Surrogate-model predictions

The V(O)-Re(Hf) complex in monoclinic hafnium oxide was studied in ML-estimated HSE06 hybrid DFT, where its pairing energy (Re(Hf)^+3 + V(O)^+2 -> (Re(Hf)–V(O))^+5, energy released on pairing) equals -1.35 eV.